{"compound": "AuCdAlTe3", "space_group": "Cc", "system": "(010) surface", "method": "ML-DFT-r2SCAN", "ionisation energy [eV]": 5.27}
{"compound": "In3 Mg1 Se4 Te1(101̄1) surface", "space_group": "No. 146", "method": "ML-r2SCAN+rVV10", "ionisation energy [eV]": 5.59}
{"compound": "Ba1 Ca1 F7 Fe1(121̄) surface", "space_group": "No. 14", "method": "ML-r2SCAN+U", "ionisation energy [eV]": 7.90}
{"compound": "Cs2PbSi", "space_group": "I-42d", "system": "(103) surface", "method": "ML-DFT-r2SCAN", "ionisation energy [eV]": 1.98}
{"compound": "Al3 Ga1 N4(210) surface", "space_group": "No. 31", "method": "ML-DFT-r2SCAN", "ionisation energy [eV]": 5.88}
{"compound": "cadmium sulfate (CdSO₄)", "space_group": "No. 15", "system": "(111) surface plane", "method": "ML-DFT-r2SCAN", "ionisation energy [eV]": 7.82}
{"compound": "Cs5 I2 P2(100) surface", "space_group": "No. 64", "method": "ML-r2SCAN+rVV10", "ionisation energy [eV]": 2.18}
{"compound": "AuZnGaS3", "space_group": "P21", "system": "(100) surface", "method": "ML-DFT-r2SCAN", "ionisation energy [eV]": 5.97}
{"compound": "ZrSnO4", "space_group": "P2/c", "system": "(010) surface", "method": "ML-r2SCAN+rVV10", "ionisation energy [eV]": 7.44}
{"compound": "Cu2 Ge1 Mg1 Se4(001) surface", "space_group": "No. 121", "method": "ML-r2SCAN+rVV10", "ionisation energy [eV]": 5.05}
{"compound": "Ca10 Hg1 In2 Se15 Zn1(0001) surface", "space_group": "No. 143", "method": "ML-DFT-r2SCAN", "ionisation energy [eV]": 5.74}
{"compound": "Al5Ag2BS10", "space_group": "P1", "system": "(120) surface", "method": "ML-DFT-r2SCAN", "ionisation energy [eV]": 6.06}
{"compound": "Gd1 Mo1 O4(010) surface", "space_group": "No. 14", "method": "ML-r2SCAN+U+rVV10", "ionisation energy [eV]": 4.81}
{"compound": "Ge1 In2 Mg1 Sb4(102) surface", "space_group": "No. 121", "method": "ML-r2SCAN+rVV10", "ionisation energy [eV]": 4.85}
{"compound": "Rb4BeSb2", "space_group": "R-3m", "system": "(0001) surface", "method": "ML-r2SCAN+rVV10", "ionisation energy [eV]": 2.46}
{"compound": "As1 Bi1 Sr2 Zn1(112̄) surface", "space_group": "No. 11", "method": "ML-r2SCAN+rVV10", "ionisation energy [eV]": 3.82}
{"compound": "Br1 Ga1 Ge1 Hg2 I4(111) surface", "space_group": "No. 3", "method": "ML-DFT-r2SCAN", "ionisation energy [eV]": 5.84}
{"compound": "SrZrO3", "space_group": "R3c", "system": "(11-20) surface", "method": "ML-DFT-r2SCAN", "ionisation energy [eV]": 6.07}
{"compound": "IrAsSe", "space_group": "P21/c", "system": "(11-1) surface", "method": "ML-DFT-r2SCAN", "ionisation energy [eV]": 5.25}
{"compound": "Al2 Cs3 F9(101̄2) surface", "space_group": "No. 194", "method": "ML-r2SCAN+D4", "ionisation energy [eV]": 7.76}
{"compound": "zinc selenide (ZnSe)", "space_group": "No. 186", "system": "(112̄0) surface plane", "method": "ML-DFT-r2SCAN", "ionisation energy [eV]": 6.01}
{"compound": "HgIr2S4", "space_group": "Fd-3m", "system": "(100) surface", "method": "ML-r2SCAN+rVV10", "ionisation energy [eV]": 5.11}
{"compound": "F4 O2 Rb1 Tc1(102) surface", "space_group": "No. 113", "method": "ML-DFT-r2SCAN", "ionisation energy [eV]": 8.13}
{"compound": "O9 Pb3 Sb4(022̄1) surface", "space_group": "No. 161", "method": "ML-DFT-r2SCAN", "ionisation energy [eV]": 5.25}